Machine-learning estimates, not calculations

Crystal  System  Functional  Binding energy of the complex formed via Ge_C(0) + Li_i(+1) → Ge_C–Li_i(+1) [eV]
diamond  substitutional Ge on the C site next to interstitial Li  ML-estimated HSE06  0.27